Q: What does ML-r2SCAN+rVV10 give for a-InGeTeSe (atomic ratio In:Ge:Te:Se = 34:16:24:26) (remark: a learned potential made the glass)?
A: The modulus of elasticity in tension is 32.2 GPa.